Estimated by a model fitted to DFT

compound & method & remark & work of separation [J/m²] \\
\hline
monoclinic TaSb$_2$(20$\bar{1}$) on top of TaN(10$\bar{1}$1) [P$\bar{6}$m2] & surrogate r2SCAN+rVV10 & - & 2.8 \\
tetragonal Nb$_3$Si$_2$(111) on top of α2-Ti$_3$Al(0001) & surrogate r2SCAN+rVV10 & - & 4.05 \\
CrB-type NiB(111) on top of hexagonal Mg(0001) & surrogate r2SCAN+rVV10 & - & 2.1 \\
B2 TiRe(111) on top of CsCl-type HoHg(111) & surrogate r2SCAN+rVV10 & - & 3.42 \\
Cmcm ScSi(111) on Fm-3m Cu(111) & surrogate r2SCAN+rVV10 & - & 2.8 \\
cubic TmMg(110) on top of orthorhombic MoO$_3$(100) & surrogate r2SCAN+rVV10 & this method failed a lab check: work of separation & 4.59 \\